Machine-learning estimates, not calculations

## rutile TiO2, complex of substitutional Ag on the Ti site and Si occupying one Ti site at nearest-neighbour separation
ML-predicted HSE06 results
remark: shallow levels aren't counted
depth of the +1/0 level below the CBM: 2.97 eV

## 4H-SiC, Al occupying one Si site and one Au atom in place of a host C atom side by side
ML-predicted HSE06 results
remark: shallow levels aren't counted
+1/0 transition level relative to the CBM (downward): 2.49 eV

## diamond (C), nearest-neighbor pair of a Ni_i interstitial and P replacing a C atom
estimated HSE06 results
remark: shallow levels aren't counted
transition level below conduction band (+1/0): 2.44 eV

## rutile SnO2, substitutional Lu on the Sn site directly beside Ca substituting for Sn
ML-estimated HSE06 results
remark: shallow levels aren't counted
0/-1 level below the conduction band minimum: 1.68 eV

## β-Si3N4, B on Si's site next to a vacancy of Si
ML-estimated HSE06 results
remark: shallow levels aren't counted
E_C − ε(-2/-3): 3.37 eV

## MgO [Fm-3m], Ga on O's site next to Li on Mg's site
ML-estimated HSE06 results
remark: shallow levels aren't counted
E_C − ε(+4/+2): 4.76 eV

## bixbyite In2O3, Ca_In-Mo_In complex
surrogate HSE06 results
remark: shallow levels aren't counted
CBM-referenced depth of ε(+2/+1): 0.58 eV

## wurtzite BeO, substitutional nickel on the beryllium sublattice next to an iron interstitial
ML-predicted HSE06 results
remark: shallow levels aren't counted
transition level below conduction band (+2/+1): 6.39 eV